# Machine-learning estimates for known or invented materials (not first-principles results)

ML-r²SCAN+rVV10 with HSE06 band edges gives 1L HfSe$_2$ supported on TiS$_2$ (remark: this method failed a lab check) an E$_c$ − E$_F$ at the interface of 1.03 eV.

ML-r2SCAN predicts that the Cr$_4$Zn$_5$ (111) surface in #139 has a work function φ of 4.12 eV.

ML-r2SCAN gives Yb2Si2O7 in P21/c (temperature: 300) a Tr(κ$_L$)/3 of the isotopically pure material at 300 K (BTE, r2SCAN functional) of 4.9 W/(m K).

ML-r2SCAN gives largely disordered Cr3Zr on amorphous HfO2 (remark: a learned potential made the glass; this method failed a lab check) a Φ$_m$,eff of 3.65 eV.

ML-r2SCAN gives the (001) surface of BaCo2P2 in I4/mmm a work function φ of 1.58 eV.

an ML model of a learned potential gives amorphous yttrium silicon oxynitride (Si/(Y+Si) = 0.4, N/(N+O) = 0.29) a density of 4.38 g/cm³.

ML-HSE06 predicts that the Ga$_4$Hf$_3$O$_{12}$ (101) surface in #12 (from the bulk band edges) has an IP of 8.30 eV.

ML-r²SCAN+rVV10 with HSE06 band edges predicts that Ir(111) on Sb2O3(100) (valentinite structure) has an E$_c$ − E$_F$ at the interface of 1.51 eV.